Learned estimates of DFT results for materials that may not exist (not simulated directly).

Zn2Rh2CaSr (P-31m, No. 162) by ML-r2SCAN -> spectral reflectance R(λ) at 550 nm 53.6 %